Machine-learning estimates

Calculations on amorphous Ta2O5-ZrO2-HfO2-TiO2 (molar ratio 34.2:29.5:25.5:10.7) with ML-r²SCAN+rVV10 (remark: a learned potential made the glass) yield a density of 7.33 g/cm³.